Surrogate-model predictions for possibly hypothetical materials (not first-principles results):

[ML-r2SCAN meta-GGA] Ca2Au4InGe3 (F222): bulk modulus B = 80 GPa
[ML-r2SCAN+rVV10] HfZrTl4I12 (R-3): bulk modulus B = 14.7 GPa
[ML-r2SCAN+rVV10] monoclinic Cu8Au3 (#12): bulk modulus B = 169 GPa
[ML-r2SCAN meta-GGA] tetragonal Rb4Na2Lu2Bi2SO4 (#87): bulk modulus B = 30.5 GPa
[ML-r2SCAN meta-GGA] CoTaCr3 (Cmcm): bulk modulus B = 157 GPa
[ML-r2SCAN meta-GGA] rhombohedral Ca4GaSn2 (#166): bulk modulus B = 35.1 GPa
[ML-r2SCAN meta-GGA] monoclinic LaY2GaIr (#12): bulk modulus B = 63 GPa
[ML-r2SCAN+rVV10] rhombohedral ordered Cd0.25Mg0.75Te (#166): bulk modulus B = 54 GPa